Output of a DFT surrogate for known or invented materials.

ML-r2SCAN predicts that rhombohedral ZnGa₄As₄O (R3m, #160) has a largest harvesting figure of 0.6 GPa. ML-r2SCAN shifted to the HSE06 gap predicts that rhombohedral TlH₃F₄ (R-3c, #167) has a refractive index at 589 nm (along c) of 1.6. ML-r2SCAN gives Y2SiRhGa4 (Amm2) a longitudinal sound speed of 5.1 km/s. ML-r2SCAN gives monoclinic Hf₄TiN (P2/m, #10) an interband ε2 (2 eV) of 20.